Machine-learning estimates, not calculations

formula  symmetry  case  functional  remark  result
β-Si3N4  -  Re at a site normally held by Si and C at a site normally held by Si on neighbouring sites  surrogate HSE06  shallow levels aren't counted  transition level above valence band (0/-1) 3.61 eV
HfZrO4  Pc  Ta on the Zr sublattice next to the C_i defect, an ordered alloy  ML-predicted HSE06  shallow levels aren't counted  +1/-1 thermodynamic level (from VBM) 3.42 eV
polar orthorhombic HfO2  Pca21  Cd_Hf-F_O pair  ML-estimated HSE06  shallow levels aren't counted  position of the 0/-1 level above the VBM 0.95 eV
4H-SiC  P63mc  nearest-neighbor pair of carbon replacing a silicon atom and arsenic replacing a carbon atom  ML-HSE06  shallow levels aren't counted  transition level above valence band (+1/0) 3 eV
monoclinic ZrO2  P21/c  substitutional C on the Zr sublattice paired with a N atom at an interstitial site  ML-HSE06  shallow levels aren't counted  transition level above valence band (+5/+3) 0.4 eV
anatase (TiO2)  -  Fe in place of one Ti atom next to interstitial C  ML-HSE06  shallow levels aren't counted  transition level above valence band (+3/+2) 2.84 eV
bixbyite In2O3  -  nearest-neighbour pair of Zn occupying one In site and the Cl_O substitutional defect  ML-predicted HSE06  shallow levels aren't counted  transition level above valence band (+2/+1) 0.16 eV
β-Ga2O3  -  extra, interstitial C atom beside Sn replacing a Ga atom  ML-HSE06  shallow levels aren't counted  +2/+1 level relative to the VBM 2.82 eV